{"compound": "monoclinic ordered Cs2KLuSb1.2P0.8", "space_group": "Cm", "method": "ML-r2SCAN+rVV10 shifted to the HSE06 gap", "onset of direct absorption at 1 per μm [eV]": 1.81}